Estimates, from a fitted model

# ML-estimated band gap [eV]; ML-estimated volume per atom [Å³]
CuNa2O2 | 1.7 12.8
Mg0.95Ni0.05F2 (magnesium nickel fluoride) | 8.8 10.8
SbTeBr0.2I0.8 | 1.2 34
H8P2C16Cl2O2 | 1.9 11.8
Ni0.9Mn0.1BiO3 | 1.3 11.9
Ag2Ga2GeS6 | 2.7 22
As5Cs5S12 | 2.5 31
Sr2Zn0.75Ba0.25O2Cl2 | 4.4 19.1
GeMg4Se6 | 2.5 24
CuGa0.78In0.22S2 (copper gallium indium sulfide) | 2.1 19.3
BaScAgS3 | 2.2 22
CsGaH4 (cesium gallium hydride) | 5.8 19.4
B5CsGeO9 | 4.9 12.9
TlPbBr1.7Cl1.3 | 3.1 31
Cs2PbBr0.14Cl5.86 | 3.0 32
I4Se | 1.2 40
K3RbLa2Se5 (potassium rubidium lanthanum selenide) | 2.7 34
La3ZrAgS7 (lanthanum zirconium silver sulfide) | 2.2 23
Fe1.46Sb0.54S3 | 0.9 19.9
Ag0.0336Cu0.3864Sb2Se3 [R-3m] | 0.8 26
RbAlS2 (rubidium aluminum sulfide) | 4.6 27
Ba0.4Sr1.6GaNbO6 | 3.7 12.5
Cs0.68Rb1.32ZnGe3S8 | 3.3 27
HgIN | 2.3 28